Estimated by a model fitted to DFT

cubic Ag (111) on a cubic SrF$_2$ (110) substrate by estimated r2SCAN+rVV10 (remark: this method failed a lab check: work of separation) → interfacial work of separation 0.41 J m⁻²
monoclinic Co$_2$Al$_9$ (011) on an orthorhombic TcP$_3$ (100) substrate by estimated r2SCAN+rVV10 (remark: this method failed a lab check: work of separation) → interfacial work of separation 2.5 J m⁻²
Al3Sc(111) on NbB(111) (CrB structure) by estimated r2SCAN+rVV10 (remark: this method has passed no lab check, and failed one on pairs that react) → interfacial work of separation 3.3 J m⁻²
orthorhombic WP$_2$ (010) on a trigonal SiO$_2$ (10$\bar{1}$0) substrate by estimated r2SCAN+rVV10 (remark: this method failed a lab check: work of separation) → interfacial work of separation 1.66 J m⁻²
cubic Cu (110) on a tetragonal Ti$_2$N (111) substrate by estimated r2SCAN+rVV10 → interfacial work of separation 3.24 J m⁻²
cubic CoSi$_2$ (110) on a cubic MnS (100) substrate by estimated r2SCAN+rVV10 (remark: this method failed a lab check: work of separation) → interfacial work of separation 1.24 J m⁻²
cubic Pt (110) on a rhombohedral NaInSe$_2$ (01$\bar{1}$2) substrate by estimated r2SCAN+rVV10 (remark: this method failed a lab check: work of separation) → interfacial work of separation 2.16 J m⁻²
Cd(0001) on Ta-ended TaN(0001) (tungsten carbide structure) by estimated r2SCAN+rVV10 (remark: this method has passed no lab check, and failed one on pairs that react) → interfacial work of separation 3.07 J m⁻²